Learned estimates of DFT results for possibly hypothetical materials.

ML-r2SCAN with HSE06 band edges gives ZrB12/Si(100), with S segregated at the interface (remark: this method failed a lab check) an electron injection barrier of 0.30 eV.
ML-r2SCAN with HSE06 band edges predicts that CoZn13/AlN(0001) (remark: this method failed a lab check) has an electron injection barrier of 2.39 eV.
ML-r2SCAN with HSE06 band edges predicts that Nb3Ge/3C-SiC(100) (remark: this method failed a lab check) has an electron injection barrier of 0.41 eV.
ML-r2SCAN with HSE06 band edges predicts that Pt3Pb/GaP(110) (remark: this method failed a lab check) has an electron injection barrier of 1.35 eV.
ML-r2SCAN with HSE06 band edges gives PtZn/Si(111) (remark: this method failed a lab check) an electron injection barrier of 0.69 eV.
ML-r2SCAN with HSE06 band edges predicts that Rh2Sn on ZnO(0001) (remark: this method failed a lab check) has an electron injection barrier of -0.04 eV.
ML-r2SCAN with HSE06 band edges predicts that Er5Si3 on Si(111), with segregated Al (remark: this method failed a lab check; 4f levels left out) has an electron injection barrier of 0.34 eV.
ML-r2SCAN with HSE06 band edges gives LaPt5 on AlAs(001) (remark: this method failed a lab check) an electron injection barrier of 0.92 eV.
ML-r2SCAN with HSE06 band edges gives Os/GaN(10-10) (remark: this method failed a lab check) an electron injection barrier of 1.33 eV.
ML-r2SCAN with HSE06 band edges gives ErAu2/AlGaAs2(001) (remark: this method failed a lab check; 4f levels left out) an electron injection barrier of 0.65 eV.
ML-r2SCAN with HSE06 band edges gives Ag3In on GaN(000-1) (remark: this method failed a lab check) an electron injection barrier of 2.17 eV.
ML-r2SCAN with HSE06 band edges gives ScGa2/SiGe(110) (remark: this method failed a lab check) an electron injection barrier of 0.53 eV.
ML-r2SCAN with HSE06 band edges gives HfSn on BeTe(110) (remark: this method failed a lab check) an electron injection barrier of 1.58 eV.
ML-r2SCAN with HSE06 band edges gives ScGa on ZnO(000-1) (remark: this method failed a lab check) an electron injection barrier of -0.16 eV.
ML-r2SCAN with HSE06 band edges predicts that HfNi2Ga/GaN(0001) (remark: this method failed a lab check) has an electron injection barrier of 0.59 eV.
ML-r2SCAN with HSE06 band edges predicts that Ni3Si on Cd2SeTe(110) (remark: this method failed a lab check) has an electron injection barrier of -0.16 eV.
ML-r2SCAN with HSE06 band edges gives ZrCr2/InGaP2(110) (remark: this method failed a lab check) an electron injection barrier of 0.73 eV.
ML-r2SCAN with HSE06 band edges gives Mg3La/AlN(000-1) (remark: this method failed a lab check) an electron injection barrier of 1.69 eV.
ML-r2SCAN with HSE06 band edges gives Ti2Pd/Si(110) (remark: this method failed a lab check) an electron injection barrier of 0.35 eV.
ML-r2SCAN with HSE06 band edges predicts that CuGa2 on 3C-SiC(110) (remark: this method failed a lab check) has an electron injection barrier of 0.72 eV.
ML-r2SCAN with HSE06 band edges gives V2Ga5 on GaP(001) (remark: this method failed a lab check) an electron injection barrier of 1.18 eV.
ML-r2SCAN with HSE06 band edges predicts that ZrNi on 3C-SiC(110) (remark: this method failed a lab check) has an electron injection barrier of 0.56 eV.
ML-r2SCAN with HSE06 band edges gives Zr2Si/GaSb(100) (remark: this method failed a lab check) an electron injection barrier of 0.42 eV.
ML-r2SCAN with HSE06 band edges gives Lu3Si5 on AlGaN2(10-10) (remark: this method failed a lab check) an electron injection barrier of 1.54 eV.
ML-r2SCAN with HSE06 band edges gives Hf3Rh5/α-Ga2O3(11-20) (remark: this method failed a lab check) an electron injection barrier of 0.50 eV.
ML-r2SCAN with HSE06 band edges predicts that HfNi2Si2/ZnSe(110) (remark: this method failed a lab check) has an electron injection barrier of 0.92 eV.
ML-r2SCAN with HSE06 band edges predicts that ScRh/Si(111) (remark: this method failed a lab check) has an electron injection barrier of 0.31 eV.
ML-r2SCAN with HSE06 band edges gives ScRe2/SiGe(100) (remark: this method failed a lab check) an electron injection barrier of 0.43 eV.
ML-r2SCAN with HSE06 band edges predicts that ScCu2Ga on 6H-SiC(000-1) (remark: this method failed a lab check) has an electron injection barrier of 0.90 eV.
ML-r2SCAN with HSE06 band edges predicts that NbCr2/Si(111) (remark: this method failed a lab check) has an electron injection barrier of 0.41 eV.
ML-r2SCAN with HSE06 band edges gives NbCrN/Ge(110) (remark: this method failed a lab check) an electron injection barrier of 0.54 eV.
ML-r2SCAN with HSE06 band edges gives TiSe/Ge(110) (remark: this method failed a lab check) an electron injection barrier of 0.63 eV.